amorphous ZrO2–Nb2O5–Ta2O5–MgO (50.7 mol% ZrO2, 24 mol% Nb2O5, 9.3 mol% Ta2O5, 16 mol% MgO) by ML-r2SCAN with HSE06's shift (remark: a learned potential made the glass; this method failed a lab check) => predicted Tauc band gap 4.41 eV
rhombohedral ScRhF6 [R-3], Rh_i center by ML-HSE (remark: further charges may be stable) => ε(0/−1) − E_v 4.05 eV
hexagonal Zr6AuSn2 [P-62m] by ML-r²SCAN => plasma energy ħω_p 3.30 eV
monoclinic Ca6SbP2Se3 [C2/m] by ML-r2SCAN+rVV10 => predicted band-gap energy 0.20 eV
tetragonal Tb2CoGe2 [P4/mbm] by ML-r²SCAN (remark: 4f levels left out) => predicted band-gap energy 0.00 eV
rhombohedral PdInAl [R-3m], (02-21) facet by ML-r²SCAN => work function Φ 4.25 eV
Tl4PCl5 [C2/m] by ML-r2SCAN+rVV10 => hole effective mass 0.67 m_0
orthorhombic V2Ni9O13 [Imma] by ML-r²SCAN => predicted band-gap energy 0.44 eV
rock salt-type sodium chloride (110) with a tungsten(110) overlayer by ML-r2SCAN+rVV10 (remark: this method failed a lab check) => ideal work of separation 0.63 J/m2
ZrPt2Si2 [I4/mmm], (001) surface by ML-RPBE => energy of nitrogen adsorption with the revised Perdew–Burke–Ernzerhof (RPBE) functional -0.75 eV
SnS [Pnma], interstitial H by an ML model of the study of a defect (r2SCAN+rVV10, against HSE06's band edges) (remark: further charges may be stable) => defect formation enthalpy at mid-gap E_F under the growth conditions most favourable to the defect 1.50 eV
NaInAs2O7 [C2/c], (110) surface by ML-r²SCAN => ionization energy 7.53 eV
tetragonal Sr2RhO4 [I41/acd], neutral V_O center, O-rich by ML-r²SCAN => formation energy 2.63 eV
RbSiHSe3 [C2/m] by ML-HSE => predicted band-gap energy 2.72 eV
trigonal LiYZnP2 [P3m1], Y_i center by ML-HSE (remark: further charges may be stable) => ε(+1/0) − E_v 1.00 eV
rhombohedral Y2Te3 [R-3m], Te diffusion via vacancies, ion charge: -2, path: the easiest by ML-r2SCAN+rVV10 on a learned potential's paths => activation barrier for hopping 1.46 eV
purple plague (111)/monolayer germanium monosulfide contact by ML-r2SCAN+rVV10 => unrelaxed work of adhesion 1.24 J/m2
monoclinic Sr2MgIn2As4 [C2/m] by ML-r2SCAN+rVV10 => bulk modulus K 47.3 GPa
monoclinic K2Pt2Sn [C2/c], Sn_Pt + Pt_Sn antisite pair, charge: 0 by ML-r²SCAN => defect formation energy E_form of a closely spaced antisite pair 1.58 eV
monoclinic Zr6Ta2O17 [C2], (100) facet by ML-r²SCAN => surface energy 1.40 J/m2
monoclinic Pa2N3Cl [C2/m], for T = 300 K by ML-r2SCAN+rVV10 => lattice thermal conductivity without isotope scattering 6.5 W/mK
monoclinic La4Co2ThTe8 [P21] by ML-r2SCAN+rVV10 => bulk modulus K 54 GPa
AgZn2GaS4 [I-42m], (101) surface, from the bulk band edges by ML-r²SCAN => ionization energy 6.05 eV
monoclinic RbK2Al3F12 [Cc], Sr_Rb center by ML-HSE (remark: further charges may be stable) => ε(+1/0) − E_v 8.25 eV
rhombohedral YCr6S8 [R-3], (0001) facet by ML-r²SCAN => surface energy 0.71 J/m2
monoclinic Cu2CdGeTe2S2 [P21], neutral V_Cu center, Cu-rich by ML-r²SCAN => formation energy 0.24 eV
orthorhombic Ba2ZnZrS5 [Cmc21], for T = 300 K by ML-r2SCAN+rVV10 => lattice thermal conductivity without isotope scattering 1.85 W/mK
Pn-3m SiC2N4(111) on R-3m LuB9P(0001) by ML-r2SCAN+rVV10 with HSE06 band edges => valence band offset ΔE_v (positive if lower in the substrate) -2.02 eV
neodymium niobate (010) covered by tantalum(110) by ML-r2SCAN+rVV10 with HSE06 band edges (remark: this method failed a lab check; 4f levels left out) => Schottky barrier to the conduction band 0.78 eV
monoclinic MgH2Te2O8 [P21/c] by ML-r²SCAN => bulk modulus K 67 GPa
a-Y0.8Ta0.2O1.7 on a Ga2AsP substrate by ML-r2SCAN with hybrid band edges (remark: a learned potential made the glass; this method failed a lab check) => conduction-edge offset (insulator relative to the semiconductor) 1.43 eV
trigonal Eu2ZnNbO2Se2 [P3m1] by ML-r²SCAN => predicted band-gap energy 0.00 eV